Predictions of a model fitted to DFT.

* BaNi11Fe8O24 [C2/m], (001) surface: ML-r²SCAN E_vac − E_VBM 4.06 eV
* InxGa1−xAs (x = 0.5625)–AlAs1−xSbx (x = 0.125) heterointerface, (001) orientation, at the in-plane lattice constant of In0.875Ga0.125As: ML-HSE06 + spin-orbit coupling (remark: this method failed a lab check) conduction band offset (AlAs0.875Sb0.125 relative to In0.5625Ga0.4375As) 0.74 eV